Estimates, from a fitted model

# ML-estimated energy gap [electron volts]; ML-estimated volume per atom [Å³]
Cs0.94K0.06B3P2O10 (No. 88), 7.7 13.24
Cs2MnAs2O7, 3.6 18.60
Ru0.95Ag0.05SeTe, 0.60 19.78
Li2HgSnO4, 3.0 11.98
In0.78Ga1.22CdS4, 3.1 23.6
Cs2SnSBr10, 2.4 35.9
In1.2Ga0.8O3, 3.3 11.81
Na4P2Zn, 1.7 25.6